At the ML-r²SCAN level, Ac3AsSe3 in R3c (remark: without LO-TO splitting) shows an ω_max(Γ) of 170 1/cm.

According to ML-r²SCAN, Nb2LiO4H in R-3m, no. 166 (remark: without LO-TO splitting) has an ω_max(Γ) of 1884 1/cm.

At the ML-r²SCAN level, PtPd3S4 in P4_2/m, no. 84 (remark: without LO-TO splitting) shows an ω_max(Γ) of 410 1/cm.

At the ML-r²SCAN level, Pb2Cd2Be2TiO12 in Cm, no. 8 (remark: without LO-TO splitting) shows an ω_max(Γ) of 1024 1/cm.

According to ML-r²SCAN, Y2TeO6 in P212121 (remark: without LO-TO splitting) has an ω_max(Γ) of 758 1/cm.

At the ML-r²SCAN level, TiTl4O4 in I-4, no. 82 (remark: without LO-TO splitting) shows an ω_max(Γ) of 720 1/cm.

According to ML-r²SCANh, TaNaTeO6 in C2/c, no. 15 (remark: without LO-TO splitting) has an ω_max(Γ) of 781 1/cm.

At the ML-HSE06 level, Mn6Sr12O23 in P-1, no. 2 (remark: without LO-TO splitting) shows an ω_max(Γ) of 722 1/cm.